# Neural-network predictions

| Formula | Symmetry | System | Method | Remark | Result |
|---|---|---|---|---|---|
| Nb₂Se contact on O-terminated diamond(100) | - | - | ML-r2SCAN with HSE06 band edges | this method failed a lab check | Schottky barrier Φn 2.89 eV |
| ReSi on GaSb(110) | - | - | ML-r2SCAN | - | specific interfacial energy 1.44 J/m² |
| Rb(H₂SO₄)(HSO₄) | P2₁/c, No. 14 | - | ML-r2SCAN | - | elastic shear modulus 8.1 GPa |
| Na₂S₂O₇ (sodium pyrosulfate) | C2/c, No. 15 | (110) surface | ML-r2SCAN | - | γ_surf 0.27 J/m² |
| Rb2AuH3 | C2/c | - | ML-r2SCAN | - | effective mass of electrons 0.54 m0 |
| BaSrCaMoO₆ | F4̄3m, No. 216 | - | ML-r2SCAN | - | hole effective mass 2.39 m0 |
| In5S5Cl | Pmn21 | at 300 K | ML-r2SCAN | - | isotope-pure lattice thermal conductivity (LTC) 0.65 W/m-K |
| CoRuS₄ | P2₁/c, No. 14 | - | ML-r2SCAN | - | plasma frequency ωp 1.65 eV |
| WGe | P4/nmm, No. 129 | (001) surface | ML-r2SCAN | - | C adsorption energy (r2SCAN) 2.49 eV |
| Ta2O | P-31m | (10-11) surface | ML-r2SCAN | - | γ_surf 2.28 J/m² |
| Ta₃Ti₃Zn₂ | Pm3̄m, No. 221 | (110) surface | ML-r2SCAN | - | γ_surf 2.20 J/m² |
| Ga₂C | R3̄m, No. 166 | - | ML-r2SCAN | - | predicted bandgap 0.00 eV |